tetragonal Y2RuIn8 (P4/mmm, no. 123), (001) surface plane / ML-r2SCAN / surface formation energy: 0.9 J/m2
CdSSe (Se content 81.25%)–AlGaSb (Al content 43.75%) heterointerface on In0.875Al0.125As(001) / ML-HSE06+SOC (remark: this method failed a lab check) / valence band lineup (first layer measured from the second layer): -1.5 eV
cubic HgWO4 (Pm-3m, no. 221), (310) surface plane / ML-RPBE / E_ad of N using RPBE: 3.0 eV
monoclinic Rb2TlInBr4 (P2/m, no. 10) / an ML model of an optimally tuned hybrid with spin-orbit coupling / predicted bandgap energy: 4.3 eV
P4/mmm TiAl(001) deposited on R-3 In6WO12(12-3-1) / ML-r²SCAN+rVV10 with HSE06 band edges (remark: this method failed a lab check) / electron Schottky barrier: -0.2 eV
orthorhombic CaSnGe (Cmcm, no. 63), (130) surface plane / ML-r2SCAN / r2SCAN-calculated adsorption energy E_ads for CO: -0.6 eV
tetragonal Ga3InP4 (I-42m, no. 121), point defect Ga(i) / ML-r²SCAN with HSE06 band edges (remark: further charges may be stable) / (+/0) CTL above the VBM: 2.1 eV
B13Fe84Ge3 glass / ML-r2SCAN (remark: a learned potential made the glass; the modulus is about 15% above a fully relaxed glass's) / E-modulus: 156 GPa
monoclinic KCu4AsS4 (P2_1, no. 4), point defect H(i), in the growth environment that most promotes this defect / ML-r²SCAN with HSE06 band edges (remark: further charges may be stable) / formation energy (E_F = E_g/2): 1.6 eV
KNa2TlI4 (P2/m) / ML-r²SCAN+rVV10 / B_0: 17 GPa
orthorhombic Cu2SiS2Se (Cmc2_1, no. 36) / ML-r2SCAN / ε_∞ (r2SCAN): 8
tetragonal IrTiBi (I4/mmm, no. 139) / ML-r2SCAN / bare plasma frequency ω_pl: 3.1 eV
monoclinic KNiPuS3 (C2/c, no. 15) / ML-r2SCAN / conduction-band effective mass: 6 m0
triclinic Al5Co5Se9S6 (P-1, no. 2) / ML-r2SCAN / predicted bandgap energy: 0.4 eV
Ca2Ge4B2IrPd (Cmme) / ML-r2SCAN / bare plasma frequency ω_pl: 3.7 eV
β-(Al0.75In0.25)2O3–β-AlIn0.25Ga0.75O3 heterointerface on β-In0.25Ga1.75O3(010) / an ML model of a dielectric-dependent hybrid+SOC (remark: this method failed a lab check) / conduction band lineup (second layer measured from the first layer): -0.2 eV